Compound, Symmetry, System, Theory, Remark, Result
Cs4SnO4, P-1, interstitial O, ML-hybrid DFT (HSE06), further charges may be stable, transition level above valence band (+1/0) 0.56 eV
NaBi2Rh2, P-4m2, (103) surface, ML-r²SCAN+rVV10, -, work function 3.90 eV
"In0.25Ga0.75As/AlAs0.25Sb0.75 heterostructure, coherently strained to (001)-oriented GaP", -, -, ML-HSE06 + SOC, this method failed a lab check, hole barrier from the first layer into the second -0.41 eV
Hf2Sc6C7, Fm-3m, "single Hf ↔ Sc site swap, charge: 0", ML-DFT (r2SCAN), -, energy to exchange two nearby atoms -0.17 eV
Bi2Co2TiTaO10, C2/c, -, ML-r²SCAN+U, -, mean electron mass 1.72 m_e
amorphous Hf54B36Ta10 oxide, -, -, ML-r²SCAN with HSE06's shift, a learned potential made the glass; this method failed a lab check, estimated Tauc gap 5.25 eV
LaBiO2Se, P21/m, -, ML-DFT (r2SCAN), -, mean electron mass 0.81 m_e
Bi2MgO4, Cmce, "(100) surface, from the bulk band edges", ML-DFT (r2SCAN), -, ionization energy 5.44 eV
Sn2CrTeO6, I212121, -, "ML-HSE06, on the structure from r²SCAN+U", -, electronic permittivity in HSE06 4.61
"hexagonal cobalt(10-10) on aluminum nitride (0001)A, fit 2", -, -, ML-r²SCAN+rVV10, this method failed a lab check, work of separation 3.27 J/m²
Mo2Ti3V5B14C3, P3m1, -, ML-DFT (r2SCAN), -, bulk modulus 297 GPa
RuCoSr3O7, I4mm, -, ML-r²SCAN+U, -, shear modulus 73 GPa